Predictions of a model fitted to DFT (not calculations):

When P4mm PbTiO3(100) on P-421m BaTe3(100), fit 2 is calculated with ML-r2SCAN+rVV10 with HSE06 band edges, the valence band offset (PbTiO3 relative to BaTe3) is -0.49 eV.
When an orthorhombic Sb2S3(100)/tetragonal AgInSe2(110) junction is calculated with ML-r2SCAN+rVV10 with HSE06 band edges, the valence band offset (Sb2S3 relative to AgInSe2) is -0.53 eV.
We ran ML-r2SCAN+rVV10 with HSE06 band edges on an orthorhombic LaYO3(110)/orthorhombic Bi2GeO5(100) junction and found that its valence band offset (LaYO3 relative to Bi2GeO5) is 0.23 eV.
We ran ML-r2SCAN+rVV10 with HSE06 band edges on R-3m CuCrO2(1-102) on F-43m InSb(100), fit 2 and found that its valence band offset (CuCrO2 relative to InSb) is -1.55 eV.
We ran ML-r2SCAN+rVV10 with HSE06 band edges on a cubic Mg2Ge(111)/cubic GaP(111)B junction, lattice match 2 and found that its valence band offset (Mg2Ge relative to GaP) is 0.41 eV.
When a hexagonal LaSeF(10-10)/orthorhombic Si2N2O(100) junction is calculated with ML-r2SCAN+rVV10 with HSE06 band edges, the valence band offset (LaSeF relative to Si2N2O) is 1.69 eV.
We ran ML-r2SCAN+rVV10 with HSE06 band edges on P-1 CaGe2O5(010) on I4/mmm Ba4Sb2O(001) and found that its valence band offset (CaGe2O5 relative to Ba4Sb2O) is -4.24 eV.
When Cmcm InVO4(010) on Fm-3m HfO2(111), fit 2 is calculated with ML-r2SCAN+rVV10 with HSE06 band edges, the valence band offset (InVO4 relative to HfO2) is -1.16 eV.
When Fd-3m C(100) on I4/mmm K2HgO2(001) is calculated with ML-r2SCAN+rVV10 with HSE06 band edges, the valence band offset (C relative to K2HgO2) is -1.26 eV.
When a half-Heusler YPtSb(110)/tetragonal LaOF(001) junction is calculated with ML-r2SCAN+rVV10 with HSE06 band edges, the valence band offset (YPtSb relative to LaOF) is 3.98 eV.
When a hexagonal LiO(11-20)/orthorhombic Si2CN4(100) junction is calculated with ML-r2SCAN+rVV10 with HSE06 band edges, the valence band offset (LiO relative to Si2CN4) is -0.15 eV.
We ran ML-r2SCAN+rVV10 with HSE06 band edges on a tetragonal ScVO4(101)/hexagonal In2Se3(10-10) junction and found that its valence band offset (ScVO4 relative to In2Se3) is -2.27 eV.
When a cubic LiCl(100)/cubic ZnSe2(100) junction is calculated with ML-r2SCAN+rVV10 with HSE06 band edges, the valence band offset (LiCl relative to ZnSe2) is -2.63 eV.
When a rhombohedral CuInO2(01-12)/trigonal Rb2PtC2(10-10) junction is calculated with ML-r2SCAN+rVV10 with HSE06 band edges, the valence band offset (CuInO2 relative to Rb2PtC2) is -1.66 eV.
When a tetragonal HgCdTe2(001) [zincblende (100)]/cubic CsH(100) junction is calculated with ML-r2SCAN+rVV10 with HSE06 band edges, the valence band offset (HgCdTe2 relative to CsH) is 0.61 eV.
When P21/c NdPO4(001) on Ama2 Sr2SnS4(100) is calculated with ML-r2SCAN+rVV10 with HSE06 band edges (remark: 4f levels left out), the valence band offset (NdPO4 relative to Sr2SnS4) is -2.07 eV.
When a cubic In2O3(100)/hexagonal AlN(11-20) junction is calculated with ML-r2SCAN+rVV10 with HSE06 band edges, the valence band offset (In2O3 relative to AlN) is -0.71 eV.
We ran ML-r2SCAN+rVV10 with HSE06 band edges on a cubic GeTe(100)/CsCl-type TlCl(110) junction and found that its valence band offset (GeTe relative to TlCl) is 1.98 eV.
We ran ML-r2SCAN+rVV10 with HSE06 band edges on Pnma MoO3(100) on I-42d CuGaSe2(110), fit 2 and found that its valence band offset (MoO3 relative to CuGaSe2) is -2.60 eV.
We ran ML-r2SCAN+rVV10 with HSE06 band edges on a cubic BaSnO3(100)/B1 KI(100) junction and found that its valence band offset (BaSnO3 relative to KI) is -0.91 eV.
When a cubic GeTe(100)/monoclinic BiVO4(010) junction is calculated with ML-r2SCAN+rVV10 with HSE06 band edges, the valence band offset (GeTe relative to BiVO4) is 3.16 eV.
We ran ML-r2SCAN+rVV10 with HSE06 band edges on a monoclinic XeF4(10-2)/monoclinic Cu2SiS3(010) junction and found that its valence band offset (XeF4 relative to Cu2SiS3) is -1.87 eV.
When Pa-3 ZnSe2(100) on C2/c Lu2SiO5(10-1), fit 2 is calculated with ML-r2SCAN+rVV10 with HSE06 band edges, the valence band offset (ZnSe2 relative to Lu2SiO5) is 2.93 eV.
When a tetragonal HfO2(100)/monoclinic Zn3Mo2O9(001) junction is calculated with ML-r2SCAN+rVV10 with HSE06 band edges, the valence band offset (HfO2 relative to Zn3Mo2O9) is -0.25 eV.